hexagonal Ba5Sb3O12F [P6_3/m, No. 176] by ML-r²SCAN => longitudinal sound velocity 4.4 km s⁻¹
Hg3Mn2ZrO9 [P-3m1] by ML-r²SCAN+U => longitudinal sound velocity 5.9 km s⁻¹
orthorhombic VRe2O9 [Cmc2_1, No. 36] by ML-r²SCAN+U => longitudinal sound velocity 3.4 km s⁻¹
orthorhombic TiHf3O8 [Immm, No. 71] by ML-r²SCAN => longitudinal sound velocity 6.6 km s⁻¹
monoclinic C12H13BrSn2 [C2, No. 5] by ML-r²SCAN+rVV10 => longitudinal sound velocity 2.7 km s⁻¹
tetragonal Pt2ThS4 [I4_1/a, No. 88] by ML-r²SCAN => longitudinal sound velocity 4.2 km s⁻¹
Ba3Ti3O8 [P-1] by ML-r²SCAN+U => longitudinal sound velocity 6.4 km s⁻¹
rhombohedral Ca5Ta10Sb4Pt2O33 [R3, No. 146] by ML-r²SCAN => longitudinal sound velocity 4.7 km s⁻¹
orthorhombic NaNi2ZrS4 [Fmmm, No. 69] by ML-r²SCAN => longitudinal sound velocity 4.7 km s⁻¹
tetragonal ThCo4Al8 [I4/mmm, No. 139] by ML-r²SCAN => longitudinal sound velocity 6.5 km s⁻¹
tetragonal Hf2RhAg [P4/mmm, No. 123] by ML-r²SCAN => longitudinal sound velocity 3.9 km s⁻¹
cubic Ir2Mg11 [I-43m, No. 217] by ML-r²SCAN => longitudinal sound velocity 5.2 km s⁻¹
orthorhombic VCrNiAl [Pmmm, No. 47] by ML-r²SCAN => longitudinal sound velocity 6.6 km s⁻¹
triclinic MgCd4NiO6 [P-1, No. 2] by ML-r²SCAN => longitudinal sound velocity 5.7 km s⁻¹
Ag6InAu [R3] by ML-r²SCAN => longitudinal sound velocity 3.5 km s⁻¹
rhombohedral Pr4PTe3 [R-3m, No. 166] by ML-r²SCAN+rVV10 => longitudinal sound velocity 4.1 km s⁻¹
Mg4Rh2Y5 [P2/m] by ML-r²SCAN => longitudinal sound velocity 4.2 km s⁻¹
rhombohedral V2Cr3Mo6Pt [R-3m, No. 166] by ML-r²SCAN => longitudinal sound velocity 6.0 km s⁻¹
tetragonal La4RuCu3 [P4/mmm, No. 123] by ML-r²SCAN => longitudinal sound velocity 3.4 km s⁻¹
orthorhombic CaY2O4 [Cmcm, No. 63] by ML-r²SCAN+U => longitudinal sound velocity 6.5 km s⁻¹
Ta16Ga3AgGe4C8 [Immm] by ML-r²SCAN => longitudinal sound velocity 5.2 km s⁻¹
tetragonal BaZrSc6As2Se4 [I4/mmm, No. 139] by ML-r²SCAN => longitudinal sound velocity 5.1 km s⁻¹
orthorhombic Fe2Co2Ni [Immm, No. 71] by ML-r²SCAN => longitudinal sound velocity 6.0 km s⁻¹
TlBaVS4 [P21/m] by ML-r²SCAN+rVV10 => longitudinal sound velocity 2.9 km s⁻¹